Estimates, from a fitted model

ML-estimated formation enthalpy [eV/atom]
Li16.42Au3.8Ir0.2 is -0.26
Dy5Bi3 is -0.88
cesium tetrachloroaurate (CsAuCl4) is -1.09
Li51Hf14 is 0.07
LaPt11 is -0.25
RuSBr is -0.54
Co17Se2 is -0.06
PrSmO3 is -3.76
Fe2TeSe2I6Br6 is -0.32
AlPMo is -0.63
Sr2C is -0.01
Ce2Cu3Br8 is -1.53
H4Co3SeN2O3 is -0.65
EuCr2O4 is -2.72
Pr2Ga17 [R-3m] is -0.32
Ni4Zn3F14 is -2.42
Hf2Co is -0.35
Sr4Ti3P2I3N9 is -1.38
Ga3Ho5 is -0.61
FeC3N3Cl5 is -0.22
Rb2GaAgW3O12 is -2.09
PtF2 is -1.22
Sr1.9Ba0.1Si is -0.42
CrHgO4 is -1.23